Machine-learning estimates for materials that may not exist (not first-principles results)

- C12H6F4 (space group P-1), (100) surface, from the bulk band edges: ML-r2SCAN+rVV10 valence band maximum below the vacuum level 6.2 eV
- cesium copper oxide Cs₃CuO₃ (space group P2₁/c, no. 14), (100) surface, from the bulk band edges: ML-HSE06 hybrid DFT valence band maximum below the vacuum level 3.1 eV
- calcium copper fluoride CaCuF₄ (space group P2, no. 3), (120) surface, from the bulk band edges: ML-HSE06 hybrid DFT valence band maximum below the vacuum level 8.6 eV
- Mg₇SCl₁₂(43̄1̄1) surface (space group R3̄, no. 148), from the bulk band edges: ML-r2SCAN meta-GGA valence band maximum below the vacuum level 7.8 eV
- GeCu2Te2 (space group Pnma), (101) surface, from the bulk band edges: ML-r2SCAN+rVV10 valence band maximum below the vacuum level 4.5 eV
- V₃Ba₅O₁₂Cl apatite(101̄0) surface, from the bulk band edges: ML-r2SCAN meta-GGA valence band maximum below the vacuum level 6.1 eV
- zinc iron gallium oxide Zn₃FeGaO₆ (space group P1̄, no. 2), (100) surface, from the bulk band edges: ML-HSE06 hybrid DFT valence band maximum below the vacuum level 7.0 eV
- NbPS₄(001) surface (space group C2/m, no. 12), from the bulk band edges: ML-r2SCAN+rVV10 valence band maximum below the vacuum level 5.6 eV
- manganese tin fluoride MnSnF₆ (space group R3̄, no. 148), (0001) surface, from the bulk band edges: ML-r2SCAN+U valence band maximum below the vacuum level 8.3 eV
- ZnSn(BO3)2 (space group R-3), (01-12) surface, from the bulk band edges: ML-HSE06 hybrid DFT valence band maximum below the vacuum level 9.5 eV
- potassium chromium uranium sulfide K₂Cr₂US₆ (space group C2/m, no. 12), (201̄) surface, from the bulk band edges: ML-HSE06 hybrid DFT valence band maximum below the vacuum level 4.7 eV
- Ca3ScN3 (space group Cmcm), (010) surface, from the bulk band edges: ML-HSE06 hybrid DFT valence band maximum below the vacuum level 3.1 eV